Estimated by a model fitted to DFT

Within ML-estimated DFT-HSE06, the germanium-sodium pair (Ge_Si–Na_Si) in 4H-SiC (remark: shallow levels aren't counted) is found to have a (0/-) CTL above the VBM of 0.85 eV.
Within estimated DFT-HSE06, the germanium-oxygen pair (Ge_Hf–O_i) in monoclinic HfZrO4 in Pc (ordered alloy phase) (remark: shallow levels aren't counted) is found to have a (2-/4-) CTL above the VBM of 4.38 eV.
The arsenic-scandium pair (As_Hf–Sc_Hf) in orthorhombic HfO2 in Pca21 was studied in ML-DFT-HSE06, where its binding energy Eb for neutral pair from neutral constituents (energy cost of separating the pair) equals 3.23 eV.
Diffusion of interstitial chromium in tetragonal SnO2 in P42/mnm (rutile, +4 charge state) was studied in ML-DFT-r2SCAN, where its migration barrier equals 1.19 eV.
Within ML-estimated DFT-HSE06, the iron-iron pair (Fe_Al–Fe_Al) in w-AlN is found to have a binding energy Eb for Fermi energy at the valence band edge (energy cost of separating the pair) of -0.29 eV.
Within estimated DFT-HSE06, the zirconium-vacancy pair (Zr_Mo–V_S) in 2H-MoS2 is found to have a binding energy Eb for Zr_Mo^{2-} + V_S^{0} + 2 h⁺ -> (Zr_Mo–V_S)^{0} (energy cost of separating the pair) of 0.52 eV.
Within ML-DFT-HSE06, the arsenic-palladium pair (As_Si–Pd_Si) in diamond cubic Si is found to have a binding energy Eb for As_Si^{+} + Pd_Si^{0} -> (As_Si–Pd_Si)^{+} (energy cost of separating the pair) of 0.46 eV.
Diffusion of interstitial oxygen in cubic AlAs in F-43m (zinc-blende, -2 charge state) was studied in ML-DFT-r2SCAN, where its migration barrier equals 1.9 eV.
Within ML-estimated DFT-HSE06, the beryllium-germanium pair (Be_Ga–Ge_Ga) in zinc-blende GaAs is found to have a binding energy Eb for Be_Ga^{-} + Ge_Ga^{+} -> (Be_Ga–Ge_Ga)^{0} (energy cost of separating the pair) of 0.27 eV.
Within ML-estimated DFT-HSE06, the magnesium-tin pair (Mg_O–Sn_Mg) in cubic MgO in Fm-3m (remark: shallow levels aren't counted) is found to have a (2+/+) CTL above the VBM of 3.51 eV.
B on Ce's site next to Ge on Ce's site in ceria (CeO2) in Fm-3m was studied in surrogate DFT-HSE06, where its binding energy Eb for Fermi energy at mid-gap (energy cost of separating the pair) equals 0.55 eV.
Within ML-DFT-HSE06, the niobium-vacancy pair (Nb_Al–V_O) in α-Al2O3 in R-3c is found to have a binding energy Eb for Nb_Al^{2-} + V_O^{-} -> (Nb_Al–V_O)^{3-} (energy cost of separating the pair) of 2.69 eV.